Approximate values from a learned model for known or invented materials (not first-principles results)

Q: What does ML-DFT-r2SCAN give for VFe4Pd (F-43m) (remark: without LO-TO splitting)?
A: The highest-frequency Γ mode without LO–TO splitting is 367 cm⁻¹.

Q: What does ML-DFT-r2SCAN give for BaBeF4 (P21/c)?
A: The static dielectric constant is 8.0.

Task: estimate the ML-r2SCAN+rVV10 result for F-43m GaN(110) on Pnna BiTaO4(010) (remark: this method failed a lab check).
Answer: work of separation W_sep 1.16 J/m^2

Task: estimate the ML-DFT-r2SCAN result for AgRh₄Ga₂Al (R3̄m).
Answer: bare plasma frequency ω_pl 5.11 eV